We used a machine-learned model to estimate what the named method would give for every value below; these are not calculations or measurements. Some random noise has been added.

The table lists the surrogate HSE06 pairing energy (isolated neutral defects minus neutral pair, positive if bound) for substitutional Br on the Si site in the first coordination shell of a single Sb atom replacing Ge in SiGe, ordered as zinc blende (the real alloy is random) as about 1.03 eV.
With the surrogate r2SCAN functional, the segregation energy (negative when the best interface site is more stable than a site inside the semiconductor) for the O_i defect placed at the Nb2Se-on-Si(001) interface (remark: an idealized interface) works out to about -1.2 eV.
Going by surrogate r2SCAN+rVV10, the relaxed work of separation for the Os(0001)/Ni2Si(210) (Co2Si structure) junction incorporating 13.7 Cl atoms per square nanometre (remark: this method has passed no lab check, and failed one on pairs that react) should be about 2.0 J/m2.
We consider the interface between Ir(111) and rhenium diboride-type ReB2(10-10) containing O at 11.6 atoms per nm² (remark: this method has passed no lab check, and failed one on pairs that react), for which the surrogate r2SCAN+rVV10 relaxed work of adhesion is 1.0 J/m².
What does surrogate HSE06 give for the pair binding strength (energy by which the neutral pair lies below its separate neutral constituents) of zinc-blende GaAs containing an extra Pt atom between lattice sites and substitutional Ba on the Ga site as nearest neighbours? 1.95 eV.
Q: What is the surrogate r2SCAN separation energy per unit area (after relaxation, impurity kept on the side that minimizes the energy) for the TiN(001)/corundum-type Al2O3(0001) interface with 9.2 atoms of O per square nanometre (remark: not checked against measurements)? A: 1.35 J/m2.
If surrogate r2SCAN is used for the YGa/Si(111) heterointerface hosting one Pd atom in an interstitial position (remark: an idealized interface), the resulting segregation energy (final minus initial energy as the dopant leaves the semiconductor interior for the best interface site) is about -3.70 eV.
When the amorphous Sc0.9Hf0.1O1.55/Si(001) interface with the Cr interstitial (remark: an idealized interface; a learned potential made the glass) is treated with surrogate r2SCAN, the dopant segregation energy is 0.9 eV.
When the S interstitial at the interface of Si(001) with an overlayer of amorphous Zr0.9Al0.1O1.95 (remark: an idealized interface; a learned potential made the glass) is treated with surrogate r2SCAN, the segregation energy per dopant atom is about -2.6 eV.
Surrogate HSE06 | a defect pair in litharge-type SnO with substitutional W on the Sn site next to Sc substituting for Sn | binding energy (energy released when two neutral defects form a neutral pair) | about -0.02 eV
Question: For the nearest-neighbour pair of the Te-on-O substitution and one Be atom in place of a host Sn atom in litharge-type SnO, what is the pairing energy (isolated neutral defects minus neutral pair, positive if bound) in surrogate HSE06? Answer: 0.7 eV.
For a system consisting of the Mo interstitial at the junction of Ti5Ge3 and SiGe(110) (remark: an idealized interface), the surrogate r2SCAN segregation energy (minimum dopant energy over interface sites minus its energy within the semiconductor) is about -1.8 eV.
In this work, the segregation energy per dopant atom for As occupying one Si site at the interface of Pd2Ge (Fe2P type) on SiGe(001) (remark: an idealized interface) at the surrogate r2SCAN level is about -0.8 eV.
The table lists the surrogate r2SCAN interface segregation energy for B on a host lattice site at the Ge(110) face beneath a layer of Mo3Ge (A15) (remark: an idealized interface) as about -0.50 eV.
The pair stabilization energy (energy saved by combining two neutral defects into a neutral complex) obtained with surrogate HSE06 for interstitial Ni directly beside a single Fe interstitial in diamond is about 4.0 eV.
[surrogate r2SCAN] The energy of segregation (dopant at the optimal interface site minus dopant in the semiconductor) for an extra O atom between lattice sites located at the Si(110)/Ni3Ge boundary (remark: an idealized interface) is about -1.1 eV.
For reference, the surrogate HSE06 pair binding energy for one W atom in an interstitial position paired with Cu at an interstitial site at nearest-neighbour distance in Y2O3 (remark: all defects neutral) is 0.75 eV.
The surrogate HSE06 binding energy (drop in energy from two distant neutral defects to one neutral pair) for the first-neighbour pair formed by interstitial H and a single As atom replacing Te in ZnTe is 2.8 eV.
